Estimated by a model fitted to DFT

NbPd3(112) on an Al4C3(0001) substrate by estimated r2SCAN+rVV10 (remark: this method failed a lab check: work of separation) -> W_sep 2 J/m2
CaCl2(010) on a LaCuOSe(102) substrate by estimated r2SCAN+rVV10 -> W_sep 0.7 J/m2
Hf3Te2(001) on a La4Ti3O12(10-14) substrate by estimated r2SCAN+rVV10 (remark: this method failed a lab check: work of separation) -> W_sep 0.4 J/m2
Cu(111) on a Mo5Ge3(100) substrate by estimated r2SCAN+rVV10 -> W_sep 2.4 J/m2
YbIn(111) on a SiC(110) [F-43m] substrate by estimated r2SCAN+rVV10 (remark: this method failed a lab check: work of separation) -> W_sep 2.4 J/m2
Co2FeAl(111) on an AuSn(10-10) substrate by estimated r2SCAN+rVV10 -> W_sep 2.8 J/m2
Al(110) on a monoclinic Al2O3(100) substrate by estimated r2SCAN+rVV10 (remark: this method failed a lab check: work of separation) -> W_sep 0.5 J/m2
hexagonal GaN(10-10) on a CaTiO3(010) substrate by estimated r2SCAN+rVV10 -> W_sep 1.5 J/m2